Surrogate-model predictions for materials that may not exist (not calculations).

Calculations on NaBiCu2F8 (I422) with ML-DFT (r2SCAN) yield a hole mass of 12.1 m_e.
Calculations on LuPO4 (I4_1/amd) with ML-DFT (r2SCAN) yield a hole mass of 3.01 m_e.
Calculations on LaSeI (Pmmn) with ML-DFT (r2SCAN) yield a hole mass of 1.28 m_e.
With ML-DFT (r2SCAN), we obtain for CdGe4Te4Se (P3m1) a hole mass of 0.39 m_e.
Calculations on NaSbTe2 (R-3m) with ML-DFT (r2SCAN) yield a hole mass of 0.71 m_e.
Calculations on RbVCl3 (P6_3cm) with ML-r2SCAN+U+rVV10 yield a hole mass of 17.5 m_e.
Calculations on AlHfVO6 (Pc) with ML-DFT (r2SCAN) yield a hole mass of 2.50 m_e.
Calculations on KMgSb (P6_3/mmc) with ML-r2SCAN+rVV10 yield a hole mass of 0.54 m_e.
With ML-r2SCAN+rVV10, we obtain for Ba2Ge2TePb3O14 (Ibam) a hole mass of 2.82 m_e.
Calculations on S12H24F2CuMn2Br4O8 (P-1) with ML-r2SCAN+rVV10 yield a hole mass of 9.4 m_e.
Calculations on Ca3Dy4Y2O12 (Fd-3m) with ML-DFT (r2SCAN) yield a hole mass of 2.36 m_e.
With ML-r2SCAN+rVV10, we obtain for CdGeI (C2/m) a hole mass of 0.36 m_e.
With ML-r2SCAN+U, we obtain for AlVF6 (P42nm) a hole mass of 21.4 m_e.
With ML-r2SCAN+rVV10, we obtain for C4H16Cd2O15Se (C2/c) a hole mass of 13.7 m_e.
Calculations on MgMnO2 (P2_1/m) with ML-r2SCAN+U yield a hole mass of 3.3 m_e.
With ML-DFT (r2SCAN), we obtain for Al3In2Si3Sn2Hg2As3 (Cm) a hole mass of 0.298 m_e.